Estimates, from a fitted model

For each compound: ML-estimated bandgap [electron volts]; ML-estimated melting point [K]; ML-estimated enthalpy of formation [eV/atom]; ML-estimated H_V [GPa]; ML-estimated highest phonon frequency [cm^-1]
Cu2ZnSnS3.69Se0.31 is 1.45, 1243, -0.58, 3.05, 354
FeN2Si is 2.00, 1913, -0.78, 13.7, 952
Ba4In5KSe12 is 2.19, 1223, -1.37, 1.88, 254
Ca2Al0.1Cu0.9Cl2O2 is 2.18, 1351, -2.48, 3.46, 635
DyMn0.7Zn0.3AsO is 0.81, 1717, -2.05, 5.2, 470
CrFe2NaSeTe3 is 0.36, 1041, -0.47, 1.76, 286
TaCu2.94Ag0.06S4 is 2.79, 1367, -0.70, 2.86, 416
HgIn2Se5Sr is 1.84, 1128, -0.92, 1.81, 244
Al8As6Hf6S17Sn2 is 1.50, 1490, -1.24, 3.80, 463
Sc0.52Ga0.48N is 3.38, 2092, -1.34, 12.8, 699
Sc2Se2.82S0.18 is 1.43, 1712, -1.91, 3.45, 312
Cr0.4In1.6S3 (#167) is 1.50, 1312, -0.75, 3.12, 362
KGdO0.8S1.2 is 4.00, 1732, -2.52, 2.50, 425
Os0.42Ru0.58AsS is 1.15, 1558, -0.53, 10.4, 453
LiSe2Y is 2.86, 1673, -1.93, 2.06, 257
Ca1.47Ti0.53N2 is 2.34, 1761, -1.34, 7.5, 848